| Formula | Space group | System | Method | Remark | Result |
|---|---|---|---|---|---|
| β-Co(110)/Ge(100) Schottky contact, fit 3 | - | - | ML-r²SCAN+rVV10 with HSE06 band edges | this method failed a lab check | Φ$_{Bn}$ 0.63 eV |
| Sr$_2$NI | #166 | (0001) slab, from the bulk band edges | ML-DFT (r2SCAN) | - | ionization energy 5.55 eV |
| Te$_{0.68}$Si$_{0.2}$Sb$_{0.12}$ glass | - | - | ML-r²SCAN+D3 | a learned potential made the glass | predicted E$_g$ excluding tail states 1.21 eV |
| ZrSn3Te3S | C2/c | - | ML-r²SCAN+rVV10 | - | predicted VBM–CBM gap 0.00 eV |
| CsLuO$_2$ | #166 | - | ML-r²SCAN+rVV10 | - | m$_h$ 1.89 m₀ |
| ZrH$_2$(101) on top of BaMoO$_3$(100) | - | - | ML-r²SCAN+rVV10 | this method failed a lab check | work of separation 2.05 J/m2 |
| HfGe | #63 | Ge and Hf on each other's sites, charge: 0 | ML-DFT (r2SCAN) | - | antisite pair formation energy (nearby sites) 4.76 eV |
| Pt$_3$Rh$_2$Al | #227 | neutral vacant Pt site, Pt-rich | ML-DFT (r2SCAN) | - | formation energy E$_f$ 1.32 eV |